Machine-learning estimates, not calculations

4H-SiC, Al–Ge defect pair (Al_Si–Ge_C) by ML-predicted hybrid DFT (HSE06) → pair binding energy (neutral defects, energy released on pairing) 0.89 eV